Estimates, from a fitted model

yeah PrBi3 (Pm-3m) has an ML-estimated atomic volume of 30 Å³